Estimated by a model fitted to DFT

- Pm-3m ErMg (110) on a P-43m Cu3VS4 (110) substrate: estimated r2SCAN+rVV10 (remark: this method failed a lab check: work of separation) work of separation 2.42 J/m²
- P4/mmm FePt(001) on Im-3m V(100): estimated r2SCAN+rVV10 work of separation 5.26 J/m²
- Fm-3m Pd(110) on I4/mmm Bi2O2Se(103): estimated r2SCAN+rVV10 (remark: this method failed a lab check: work of separation) work of separation 1.93 J/m²
- Fm-3m YP (100) on a P4132 Ta3Al2C (110) substrate: estimated r2SCAN+rVV10 work of separation 2.12 J/m²